Properties predicted by machine learning for possibly hypothetical materials (not simulated directly)

[ML-HSE06 hybrid DFT] Ra4OCl6 (space group P63mc): refraction index = 1.7
[ML-r2SCAN meta-GGA] Li2SrHfF8 (space group I-4): refraction index = 1.49
[ML-HSE06 hybrid DFT] orthorhombic AgBSnS₄ (space group Cmc2₁, no. 36): refraction index = 2.5
[ML-HSE06 hybrid DFT] monoclinic AuScS₂ (space group Cc, no. 9): refraction index = 2.7
[ML-HSE06 hybrid DFT] hexagonal ScF₃ (space group P6/mmm, no. 191): refraction index = 1.38
[ML-HSE06, of the electrons alone, at long wavelengths] triclinic Cu₄Cs₄TeSe₇ (space group P1, no. 1): refraction index = 2.4
[ML-HSE06 hybrid DFT] tetragonal NaMgZrPbF₁₁ (space group I4̄m2, no. 119): refraction index = 1.47
[ML-HSE06 hybrid DFT] cubic Rb₂TlSbF₆ (space group Fm3̄m, no. 225): refraction index = 1.61